ML estimates for materials that may not exist (not simulated directly):

hafnium nitride (100)/single-layer indium monoselenide junction by ML-r2SCAN+rVV10 with HSE06 band edges (remark: this method failed a lab check) → electron barrier 0.4 eV
nickel(100)/single-layer α-In2Se3 (tetrahedral indium down) junction by ML-r2SCAN+rVV10 with HSE06 band edges (remark: this method failed a lab check) → electron barrier 0.2 eV
palladium(111)/single-layer molybdenum ditelluride junction by ML-r2SCAN+rVV10 with HSE06 band edges (remark: this method failed a lab check) → electron barrier 0.9 eV
PtTe/single-layer MoSSe (Se side down) junction by ML-r2SCAN+rVV10 with HSE06 band edges (remark: this method failed a lab check) → electron barrier 1.2 eV
zirconium(0001)/single-layer platinum diselenide junction by ML-r2SCAN+rVV10 with HSE06 band edges (remark: this method failed a lab check) → electron barrier 1.3 eV
gold(110)/single-layer α-In2Se3 (tetrahedral indium down) junction by ML-r2SCAN+rVV10 with HSE06 band edges (remark: this method failed a lab check) → electron barrier 0.3 eV
tantalum nitride (100)/single-layer tin monoxide junction by ML-r2SCAN+rVV10 with HSE06 band edges (remark: this method failed a lab check) → electron barrier 1.5 eV
tin(100)/single-layer tin selenide junction by ML-r2SCAN+rVV10 with HSE06 band edges (remark: this method failed a lab check) → electron barrier 0.7 eV
monolayer WS2 on Hf(0001) by ML-r2SCAN+rVV10 with HSE06 band edges (remark: this method failed a lab check) → electron barrier 0.8 eV
zinc(0001)/single-layer α-In2Se3 (octahedral indium down) junction by ML-r2SCAN+rVV10 with HSE06 band edges (remark: this method failed a lab check) → electron barrier -0.5 eV
Ti3C2Cl2/single-layer WSSe (Se side down) junction by ML-r2SCAN+rVV10 with HSE06 band edges (remark: this method failed a lab check) → electron barrier 1.3 eV
cobalt disilicide (111)/single-layer α-In2Se3 (tetrahedral indium down) junction by ML-r2SCAN+rVV10 with HSE06 band edges (remark: this method failed a lab check) → electron barrier 0.8 eV
monolayer Sb2Te3 on Pb(111) by ML-r2SCAN+rVV10 with HSE06 band edges (remark: this method failed a lab check) → electron barrier -0.3 eV
arsenic(0001)/single-layer tin monoxide junction by ML-r2SCAN+rVV10 with HSE06 band edges (remark: this method failed a lab check) → electron barrier 2.0 eV
monolayer SnSe2 on RuO2(110) by ML-r2SCAN+rVV10 with HSE06 band edges (remark: this method failed a lab check) → electron barrier 0.4 eV